| Formula | Space group | Method | Predicted E_gap [eV] |
|---|---|---|---|
| Ca₄ZnO₅ | #36 | ML-hybrid DFT (HSE06) | 4.11 |